Machine-learning estimates, not calculations

Q: What does ML-estimated HSE06 give for the Al_Si-Au_Si complex in silicon?
A: The binding energy for all-neutral constituents is 1.33 eV.